Estimated by a model fitted to DFT

With ML-predicted HSE, we obtain for the (Si_O–As_Hf) defect complex in monoclinic hafnium(IV) oxide in P2₁/c, #14 (remark: shallow levels aren't counted) a transition level (3+/1+) above Ev of 2.84 eV.
Calculations on the (Au_Si–Au_Si) defect complex in diamond cubic elemental silicon in Fd3̄m, #227 with ML-estimated HSE (remark: shallow levels aren't counted) yield a double acceptor level (1−/2−) above Ev of 0.98 eV.
Calculations on vanadium substituting for C paired with B substituting for C in 4H-carborundum with estimated HSE (remark: shallow levels aren't counted) yield a donor level (1+/0) above Ev of 0.81 eV.
Calculations on the (Fᵢ–Cu_Zn) defect complex in wurtzite zinc monoxide with ML-estimated HSE (remark: shallow levels aren't counted) yield an acceptor ionization energy (0/1−) of 0.89 eV.
Calculations on S on N's site next to interstitial Co in wurtzite GaN in P63mc with surrogate HSE (remark: shallow levels aren't counted) yield a transition level (2+/0) above Ev of 3.18 eV.
Calculations on P on O's site next to interstitial H in θ-Al2O3 in C2/m with ML-estimated HSE (remark: shallow levels aren't counted) yield a transition level (0/2−) above Ev of 5.54 eV.
With ML-estimated HSE, we obtain for the (Nᵢ–Zn_Ga) defect complex in beta-gallium sesquioxide in C2/m, #12 (remark: shallow levels aren't counted) a donor level (1+/0) above Ev of 1.9 eV.
With estimated HSE, we obtain for interstitial H next to interstitial Na in rutile GeO2 in P42/mnm (remark: shallow levels aren't counted) a transition level (2+/0) above Ev of 3.61 eV.
Calculations on the (Cuᵢ–Cuᵢ) defect complex in α-quartz silicon(IV) oxide in P3₂21, #154 with ML-estimated HSE (remark: shallow levels aren't counted) yield a transition level (0/2−) above Ev of 7.12 eV.
Calculations on the (Nᵢ–C_As) defect complex in zinc blende gallium monoarsenide with ML-estimated HSE (remark: shallow levels aren't counted) yield an acceptor ionization energy (0/1−) of 0.86 eV.
With estimated HSE, we obtain for the (Nb_In–C_O) defect complex in c-diindium trioxide (remark: shallow levels aren't counted) a transition level (6+/4+) above Ev of 1.49 eV.
Calculations on the (Sr_Ti–C_O) defect complex in rutile (titanium(IV) oxide) with estimated HSE (remark: shallow levels aren't counted) yield a transition level (3−/4−) above Ev of 3.03 eV.
Calculations on the (La_Zr–Cu_Zr) defect complex in ordered Hf₀.₅Zr₀.₅O₂ in Pc, #7 (alloy in an ordered configuration) with surrogate HSE (remark: shallow levels aren't counted) yield a double acceptor level (1−/2−) above Ev of 1.45 eV.